ML estimates (not calculations).

[ML-r2SCAN] Hf2Ni9Ge in No. 38: E_f = -0.39 eV/atom
[ML-r2SCAN] Ni on 6H-SiC(0001): interfacial energy per unit area (γ_int) = 1.02 J m⁻²
[ML-r2SCAN] ScGaF6 in No. 223: low-frequency dielectric constant = 6.49
[ML-r²SCAN with HSE06's shift] amorphous Si58Al42 oxynitride with 43% N (remark: a learned potential made the glass; this method failed a lab check): predicted Tauc optical gap = 5.22 eV
[ML-r²SCAN+rVV10 with HSE06 band edges] P4/nmm BaHCl(001) on Pm-3m CsHgF3(100): VBO (BaHCl − CsHgF3) = 1.14 eV
[ML-r2SCAN] SrGeAsP in Cc, (010) surface, from the bulk band edges: ionization energy = 3.83 eV
[ML-r²SCAN+rVV10, averaged at 300 K] okayamalite (Ca2SiB2O7): mean hole effective mass mh* = 6.0 m_e
[ML-r²SCAN+U] Mg30VAlO32 in No. 123: conduction-band effective mass = 0.41 m_e
[ML-r2SCAN] Y3Si6Ni8Pd4 in P42/mnm: predicted band gap = 0.00 eV
[ML-r²SCAN+rVV10] amorphous InGaZnOx (In:Ga:Zn = 39:39:22) (remark: a learned potential made the glass): E-modulus = 106 GPa
[ML-r2SCAN] Li impurity in Pt at T = 450 K: segregation free energy at grain boundaries (ΔF_seg) = 0.00 eV
[ML-HSE06] Sr4GdBiO8 in No. 10: predicted band gap = 2.92 eV
[ML-HSE06+SOC] InGaAs (In fraction 0.125)/GaP heterojunction (substrate: GaAs(001)) (remark: this method failed a lab check): CBO (GaP − In0.125Ga0.875As) = 0.17 eV
[ML-r²SCAN with HSE06 band edges] CaTiSiO5 in No. 15, tin dopant on a titanium site (remark: further charges may be stable): (+/0) thermodynamic transition level above the valence band edge = 1.06 eV
[ML-r²SCAN+rVV10 with HSE06 band edges] WSi2(101) (I4/mmm)/Ca3SnO(110) (Pm-3m) interface (remark: this method failed a lab check): n-type Schottky barrier = 0.66 eV
[ML-HSE06+SOC] InGaAs (In fraction 0.5625)/In0.625Al0.25Ga0.125As0.5P0.5 heterojunction (substrate: InP(001)) (remark: this method failed a lab check): CBO (In0.625Al0.25Ga0.125As0.5P0.5 − In0.5625Ga0.4375As) = 0.45 eV
[ML-r2SCAN] LaSbO4 in No. 15, Sb and La on each other's sites, charge: 0: close anti-site pair energy = 2.66 eV
[ML-r²SCAN with HSE06's shift] amorphous Se84B16 oxynitride with 29% N (remark: a learned potential made the glass; this method failed a lab check): predicted Tauc optical gap = 3.32 eV
[ML-r²SCAN on a learned potential's paths] Na2Ho2Bi2TeO10 in No. 14, sodium vacancy hopping, ion charge: 1, path: the easiest: E_mig = 1.04 eV
[ML-r²SCAN with HSE06 band edges] LiVO2F2 in P21, O on F's site, in the growth that favours it most (remark: further charges may be stable): formation energy (EF = Eg/2) = 1.51 eV
[ML-HSE06] KHfBeTlPbCl10 in No. 82: predicted band gap = 4.79 eV
[ML-r²SCAN+rVV10] amorphous Ti49Zr22Al15Hf14 oxide (remark: a learned potential made the glass): formation energy per atom = -3.44 eV/atom
[ML-r2SCAN] EuAg2SiS4 in No. 23, neutral vacant silver site, Ag-rich: E_f = -0.27 eV
[ML-r2SCAN] Sr3Al2O6 in No. 139, Al and Sr on each other's sites, charge: 0: close anti-site pair energy = 4.51 eV
[ML-r²SCAN with HSE06's shift] amorphous phosphorus aluminum oxynitride (P0.58Al0.42O1.565N0.343) (remark: a learned potential made the glass; this method failed a lab check): predicted Tauc optical gap = 6.13 eV
[ML-r2SCAN] Sn4PdP in No. 124, neutral vacant tin site, Sn-rich: E_f = 0.46 eV
[ML-r2SCAN] Mg5Pt in P-62m: elastic shear modulus = 28.0 GPa
[ML-r2SCAN] Ta0.69Al0.22Ni0.09 glass (remark: a learned potential made the glass): material density = 13.39 g/cc
[ML-PBEsol] HfZrSi in No. 69: electrical resistivity at 300 K = 22.7 uOhm cm
[ML-HSE06] SrGa2O4 in P21/c, Si on Ga's site (remark: further charges may be stable): (+/0) thermodynamic transition level above the valence band edge = 4.86 eV
[ML-r2SCAN] amorphous Co78Al15Fe7 (remark: a learned potential made the glass; the modulus is about 15% above a fully relaxed glass's): E-modulus = 155 GPa
[ML-r2SCAN] LiSrCaSiO4F in No. 69, (010) facet: surface energy per unit area = 0.91 J m⁻²